Estimated by a model fitted to DFT

When a NbTe4(100)/α-W(100) stack is calculated with ML-predicted r²SCAN+rVV10, the ideal work of separation is 2.68 J/m². We ran ML-predicted r²SCAN+rVV10 on an Ag3PS4(100)/TbAsO4(100) stack and found that its ideal work of separation is 0.63 J/m². When a SrN2O6(110)/Si(110) stack is calculated with ML-predicted r²SCAN+rVV10, the ideal work of separation is 1.09 J/m². When an AlB2(10-11)/Mg(0001) stack is calculated with ML-predicted r²SCAN+rVV10, the ideal work of separation is 1.69 J/m². When the TiAl-ended antiperovskite-type Ti3AlN(001)/Sr(111) interface is calculated with ML-predicted r²SCAN+rVV10 (remark: this method has passed no lab check, and failed one on pairs that react), the ideal work of separation is 1.41 J/m². When the rock salt-type HfN(001)/Pd(111) interface is calculated with ML-predicted r²SCAN+rVV10 (remark: this method has passed no lab check, and failed one on pairs that react), the ideal work of separation is 4.24 J/m². When Fm-3m PmPo(100) on Fm-3m Ag(100) is calculated with ML-predicted r²SCAN+rVV10, the ideal work of separation is 1.44 J/m². When P-3m1 Co2AlSi2(0001) on Ccce AuSn4(010) is calculated with ML-predicted r²SCAN+rVV10, the ideal work of separation is 1.44 J/m². When P63/mmc Nb2GaC(0001) on R-3m B13C2(01-15) is calculated with ML-predicted r²SCAN+rVV10, the ideal work of separation is 4.61 J/m². When a NdCd(110)/TiO(20-1) stack is calculated with ML-predicted r²SCAN+rVV10, the ideal work of separation is 1.95 J/m². We ran ML-predicted r²SCAN+rVV10 on a Hf(0001)/SrIn2P2(0001) stack (remark: this method failed a lab check: work of separation) and found that its ideal work of separation is 2.56 J/m². When a SrZnF4(001)/Bi2OS2(001) stack is calculated with ML-predicted r²SCAN+rVV10, the ideal work of separation is 0.64 J/m². We ran ML-predicted r²SCAN+rVV10 on an Ir(111)/Ge(111) stack (remark: this method failed a lab check: work of separation) and found that its ideal work of separation is 3.04 J/m². When a Ta2Se3(10-1)/CoSn2(100) stack is calculated with ML-predicted r²SCAN+rVV10, the ideal work of separation is 0.58 J/m². When a Sn(110)/BaCeO3(001) stack is calculated with ML-predicted r²SCAN+rVV10 (remark: this method failed a lab check: work of separation), the ideal work of separation is 0.94 J/m². When a HgIn(10-14)/V3B2(100) stack is calculated with ML-predicted r²SCAN+rVV10, the ideal work of separation is 2.67 J/m².